| Crystal | Space group | System | Functional | Remark | Result |
|---|---|---|---|---|---|
| CoFeSb2 | No. 164 | neutral antimony vacancy (V_Sb), Sb-rich | ML-r2SCAN+rVV10 | - | formation energy E_f 2.6 eV |
| HfMgO6Rb3Sc | No. 25 | - | ML-HSE06 hybrid DFT | - | high-frequency dielectric constant ε_∞ 3.4 |
| Fe74Si14B12 metallic glass (at.%) | - | - | ML-r2SCAN meta-GGA | a learned potential made the glass | density ρ 7.0 g/cm³ |
| zirconium fluoride (ZrF4) | No. 14 | - | ML-r2SCAN+rVV10 | - | hole effective mass m_h* 7 m₀ |
| (01-18) In3Sc4 surface | No. 148 | - | ML-r2SCAN meta-GGA | - | E_surf 1.1 J/m2 |
| AlZn3AgSe6 | P21/c | Sr on Zn's site | ML-r2SCAN+rVV10 with HSE06 band edges | further charges may be stable | (+/0) defect level above the top of the valence band 0.2 eV |
| La2Pt2Cu | Immm | - | ML-r2SCAN meta-GGA | - | modulus of rigidity 22 GPa |
| cubic Pt(111) on a tetragonal CuPN2(101) substrate | - | - | ML-r2SCAN+rVV10 with HSE06 band edges | this method failed a lab check | n-type Schottky barrier height 2.1 eV |